Formula; Space group; Theory; r.m.s. Fermi speed [×10⁵ m/s]
orthorhombic Rh9Mo3Co3Ga5Al; Pnma, #62; ML-r2SCAN; 2.77
monoclinic Ni3BaSb2; C2/m, #12; ML-r2SCAN; 3.09
tetragonal O2CoCr; P4/mmm, #123; ML-r2SCAN; 3.75
tetragonal Ca2Fe2La2O; I4/mmm, #139; ML-r2SCAN; 2.28
Ca2RhN; I-42d; ML-r2SCAN+rVV10; 4.89
monoclinic Ir2Os6NbTa; C2, #5; ML-r2SCAN; 4.26
tetragonal CuAsSe; I4/m, #87; ML-r2SCAN+rVV10; 3.84
orthorhombic GaInHf4N2; Pmmn, #59; ML-r2SCAN; 5.07
tetragonal Rh19K5; I4/m, #87; ML-r2SCAN; 2.32
orthorhombic InGaMg14; Amm2, #38; ML-r2SCAN; 8.9
Sr2Nb3Mo5C15; Cmcm; ML-r2SCAN; 3.16
orthorhombic Mn5Ir3Sm2; Ibam, #72; ML-r2SCAN; 2.03